Neural-network predictions for known or invented materials

Calculations on magnesium molybdenum carbide (MgMo₂C₂) (space group R3̄m) with ML-PBEsol yield an electron-phonon resistivity at 300 K of 40 μΩ cm.
Calculations on barium germanide (Ba₃Ge₄) (space group Cmcm) with ML-r2SCAN yield an electron-phonon resistivity at 300 K of 135 μΩ cm.
Calculations on Mn₂Nb Laves phase with ML-r2SCAN yield an electron-phonon resistivity at 300 K of 134 μΩ cm.
Calculations on NiRuRh4 (space group Pmmm) with ML-r2SCAN yield an electron-phonon resistivity at 300 K of 14 μΩ cm.
Calculations on chromium manganese boride (CrMn₂B₆) (space group Immm) with ML-r2SCAN yield an electron-phonon resistivity at 300 K of 29 μΩ cm.
Calculations on Ba₃Al₁₇Cu₆ intermetallic (space group Imm2) with ML-PBEsol with spin–orbit coupling yield an electron-phonon resistivity at 300 K of 22 μΩ cm.
With ML-r2SCAN, we obtain for SrY3In6Ir3 (space group C2/m) an electron-phonon resistivity at 300 K of 50 μΩ cm.
With ML-r2SCAN, we obtain for tantalum zirconium nitride (TaZrN₂) (space group R3̄m) an electron-phonon resistivity at 300 K of 20 μΩ cm.
Calculations on NiAg₁₃Pd intermetallic (space group Pmmn) with ML-r2SCAN yield an electron-phonon resistivity at 300 K of 3.5 μΩ cm.
With ML-r2SCAN, we obtain for Zn2In2B4Pt5N4 (space group I4/mmm) an electron-phonon resistivity at 300 K of 20 μΩ cm.
Calculations on YSc₅Ga₃ intermetallic (space group P6₃/mcm) with ML-r2SCAN yield an electron-phonon resistivity at 300 K of 108 μΩ cm.
With ML-r2SCAN, we obtain for Au₆Ga₂Zn₈Al₁₅Ti₂ (space group P4₂/mnm) an electron-phonon resistivity at 300 K of 25 μΩ cm.
Calculations on ScAgGeBiPt₂ (space group F4̄3m) with ML-r2SCAN yield an electron-phonon resistivity at 300 K of 37 μΩ cm.
Calculations on ZnBPt (space group Fmmm) with ML-r2SCAN yield an electron-phonon resistivity at 300 K of 21 μΩ cm.
With ML-PBEsol with spin–orbit coupling, we obtain for Zr5AlSn3 (space group P63/mcm) an electron-phonon resistivity at 300 K of 74 μΩ cm.
With ML-PBEsol, we obtain for OIrTe2 (space group P-3m1) an electron-phonon resistivity at 300 K of 36 μΩ cm.
Calculations on PrHf₂Ni₃Bi₄ intermetallic (space group P4/nmm) with ML-PBEsol yield an electron-phonon resistivity at 300 K of 38 μΩ cm.
With ML-r2SCAN, we obtain for MgPt₃Ir₃ intermetallic (space group R3̄) an electron-phonon resistivity at 300 K of 52 μΩ cm.
With ML-r2SCAN, we obtain for Zr3O (space group Cmmm) an electron-phonon resistivity at 300 K of 28 μΩ cm.
Calculations on Ni₇Al₉Pm₂Ca₂Li (space group Cm) with ML-r2SCAN yield an electron-phonon resistivity at 300 K of 26 μΩ cm.
With ML-r2SCAN, we obtain for molybdenum arsenide (MoAs) (space group I4₁md) an electron-phonon resistivity at 300 K of 46 μΩ cm.
With ML-r2SCAN, we obtain for hafnium titanium indium carbide (Hf₂TiInC) (space group P4/mmm) an electron-phonon resistivity at 300 K of 46 μΩ cm.
With ML-PBEsol with spin–orbit coupling, we obtain for SrLi₂AgBi₂ intermetallic (space group P1) an electron-phonon resistivity at 300 K of 64 μΩ cm.
Calculations on BaSrPtAl (space group R3m) with ML-r2SCAN yield an electron-phonon resistivity at 300 K of 44 μΩ cm.